Estimates, from a fitted model

# ML-estimated highest phonon frequency [cm⁻¹]; ML-estimated thermal conductivity [W/(m K)]
cesium aluminum hydride (Cs3AlH6) | 1409 1.4
cesium mercury phosphide (Cs4HgP2) | 336 0.62
Si0.7Ga0.3 (Fd-3m) | 453 21
strontium palladium selenide (Sr2PdSe2) | 191 1.4
BeSnAs2 | 548 11
As3CsO12Sn4 | 850 2.4
calcium titanium lead oxide (CaTi5PbO12) | 857 1.6
Sr0.05Eu0.95SSi | 394 2.3
thallium terbium oxide (TlTbO2) | 466 1.8
barium thallium oxide (BaTl2O4) | 564 1.8
potassium lithium indium hydride (KLi2InH6) | 1510 2.3
Se0.3S0.7 | 437 1.9
LiGaH2CO5 | 3101 1.9
CdGe2I (P21/c) | 244 1.3
magnesium zirconium sulfide (Mg2ZrS4) | 402 2.2
barium nickel silicide (BaNiSi2) | 398 17